Machine-learning estimates, not calculations

- 4H-silicon carbide, Si monovacancy adjacent to the Cu interstitial (V_Si–Cu_i): estimated HSE06 hybrid DFT (remark: shallow levels aren't counted) transition level above valence band (0/-1) 1.6 eV
- monoclinic hafnia, Br dopant on an O site adjacent to an O monovacancy (Br_O–V_O): estimated HSE06 hybrid DFT (remark: shallow levels aren't counted) transition level above valence band (0/-1) 5 eV
- beta-gallium(III) oxide [C2/m], Mo dopant on a Ga site adjacent to a Na dopant on a Ga site (Mo_Ga–Na_Ga): surrogate HSE06 hybrid DFT (remark: shallow levels aren't counted) transition level above valence band (-1/-2) 4.03 eV
- monoclinic zirconium dioxide, Hf dopant on a Zr site adjacent to the Ni interstitial (Hf_Zr–Ni_i): surrogate HSE06 hybrid DFT (remark: shallow levels aren't counted) transition level above valence band (+3/+2) 0.85 eV
- theta-Al2O3 [C2/m], Ga on O's site next to La on Al's site: ML-estimated HSE06 hybrid DFT (remark: shallow levels aren't counted) transition level above valence band (+1/0) 3.57 eV
- alpha-quartz SiO2 [P3221], Hf on Si's site next to interstitial vanadium (V, which isn't a vacancy): ML-HSE06 hybrid DFT (remark: shallow levels aren't counted) transition level above valence band (+1/0) 5.27 eV
- InGaZnO4 [P2/m], Sr on Zn's site next to Y on In's site, an ordered alloy: ML-predicted HSE06 hybrid DFT (remark: shallow levels aren't counted) transition level above valence band (+1/0) 0.2 eV
- zinc-blende GaAs [F-43m], Re on Ga's site next to interstitial C: ML-estimated HSE06 hybrid DFT (remark: shallow levels aren't counted) transition level above valence band (+2/+1) 0.04 eV
- HfZrO4 [Pc], In on Zr's site next to interstitial Fe, an ordered alloy: ML-HSE06 hybrid DFT (remark: shallow levels aren't counted) transition level above valence band (+3/+2) 1.16 eV
- anatase titanium dioxide [I41/amd], Ag dopant on a Ti site adjacent to an Y dopant on a Ti site (Ag_Ti–Y_Ti): ML-HSE06 hybrid DFT (remark: shallow levels aren't counted) transition level above valence band (-1/-2) 1.34 eV
- hexagonal gallium nitride, As dopant on a N site adjacent to a La dopant on a Ga site (As_N–La_Ga): ML-estimated HSE06 hybrid DFT (remark: shallow levels aren't counted) transition level above valence band (+3/+2) 0.08 eV
- tetragonal germania, S dopant on an O site adjacent to a Zr dopant on a Ge site (S_O–Zr_Ge): ML-predicted HSE06 hybrid DFT (remark: shallow levels aren't counted) transition level above valence band (+5/+4) 0.31 eV